Approximate values from a learned model for possibly hypothetical materials (not first-principles results)

We ran ML-r²SCAN+rVV10 on Cs3Co2TeH7 (space group I-42d) and found that its electron band mass is 3.3 m_e. We ran ML-HSE06 + spin-orbit coupling on InAs0.9375P0.0625/InAs0.375P0.625 on InAs0.6875P0.3125(001) (remark: this method failed a lab check) and found that its valence band offset ΔEv (positive if lower in the second layer) is 0.22 eV. We ran an ML model of the study of a defect (r²SCAN+rVV10, against HSE06's band edges) on H at an interstitial site in Cu2CdSnTe2Se2 (space group C2) (remark: further charges may be stable) and found that its ΔEf of the defect at midgap under optimal growth conditions for its formation is 1.57 eV. We ran ML-r²SCAN+rVV10 on Ba(110) on Pd-ended PdCoO2(0001) (delafossite structure) (remark: this method failed a lab check) and found that its interfacial cleavage energy is 3.61 J m-2. We ran ML-HSE06 on Sr2InGaO5 (space group Cmc2_1) and found that its high-frequency dielectric constant ε∞ is 3.61. We ran ML-r²SCAN on the (01-12) surface of Sr3SmRhO6 (space group R-3c) (from the bulk band edges) (remark: 4f levels left out) and found that its ionization potential (IP) is 3.20 eV. We ran ML-r²SCAN on the amorphous SiO2/HfO2 interface modified by an oxide layer of 75 at.% V and 25 at.% Ba on a cation basis (remark: a learned potential made the glass; this method failed a lab check; the HfO2 is largely crystalline) and found that its threshold voltage shift ΔVth is -0.594 V. When Al2O3-SiO2-Y2O3 glass (molar ratio 74.5:18.2:7.3) is calculated with an ML model of a learned potential, the ρ_mass is 3.08 g/cm³.